monoclinic La3O3(O2)2 (131) surface [C2/m]
functional: ML-r²SCAN+rVV10
surface energy: 0.70 J/m²

orthorhombic Ba2Pd4Ga3 (011) surface [Cmce]
functional: ML-r2SCAN
surface energy: 0.73 J/m²

rhombohedral LaNb5Ge2 (01-12) surface [R-3m]
functional: ML-r2SCAN
surface energy: 1.66 J/m²

monoclinic La6HoMn2FeS14 (10-1) surface [C2/m]
functional: ML-r²SCAN+D4
surface energy: 0.72 J/m²